Machine-learning estimates, not calculations

{"formula": "YZn(100)/TiS3(001) interface", "xc": "ML-predicted r2SCAN+rVV10", "remark": "this method failed a lab check: work of separation", "work per unit area to separate the interface into two free surfaces [J/m^2]": 2.95}
{"formula": "ZnRh2O4(100)/NaCl(100) interface", "xc": "ML-predicted r2SCAN+rVV10", "work per unit area to separate the interface into two free surfaces [J/m^2]": 0.69}
{"formula": "ZrPtGe(001)/Pt2Si3(0001) interface", "xc": "ML-predicted r2SCAN+rVV10", "work per unit area to separate the interface into two free surfaces [J/m^2]": 3.3}
{"formula": "PdAs2(100)/InAs(100) interface", "xc": "ML-predicted r2SCAN+rVV10", "remark": "this method failed a lab check: work of separation", "work per unit area to separate the interface into two free surfaces [J/m^2]": 1.36}
{"formula": "WN(10-10)/PtGe(001) interface", "xc": "ML-predicted r2SCAN+rVV10", "work per unit area to separate the interface into two free surfaces [J/m^2]": 1.17}
{"formula": "Fm-3m CoSi2(111) on F-43m BeSe(110)", "xc": "ML-predicted r2SCAN+rVV10", "remark": "this method failed a lab check: work of separation", "work per unit area to separate the interface into two free surfaces [J/m^2]": 0.34}
{"formula": "Cs(110)/NiAs(10-10) interface", "xc": "ML-predicted r2SCAN+rVV10", "work per unit area to separate the interface into two free surfaces [J/m^2]": 1.14}
{"formula": "Cu2SiS3(010)/cubic CdS(110) interface", "xc": "ML-predicted r2SCAN+rVV10", "work per unit area to separate the interface into two free surfaces [J/m^2]": 0.51}
{"formula": "ThP(100)/YCuO2(11-20) interface", "xc": "ML-predicted r2SCAN+rVV10", "remark": "this method failed a lab check: work of separation", "work per unit area to separate the interface into two free surfaces [J/m^2]": 1.68}
{"formula": "Hf(0001)/PdAs2(111) interface", "xc": "ML-predicted r2SCAN+rVV10", "work per unit area to separate the interface into two free surfaces [J/m^2]": 3.71}
{"formula": "Cmcm NbB(001) on Pm-3m NdHg(100)", "xc": "ML-predicted r2SCAN+rVV10", "work per unit area to separate the interface into two free surfaces [J/m^2]": 3.09}
{"formula": "Cd(0001)/LaGaO3(120) (orthorhombic perovskite structure)", "xc": "ML-predicted r2SCAN+rVV10", "remark": "this method failed a lab check: a work of adhesion's change between two substrates", "reversible work per unit area to separate the interface into two free surfaces [J/m^2]": 0.6}